Formula, Method, Remark, Electron barrier [eV]
Cu3Au(111)/1L-ZrS3 contact, ML-r2SCAN+rVV10 with HSE06 band edges, this method failed a lab check, 0.1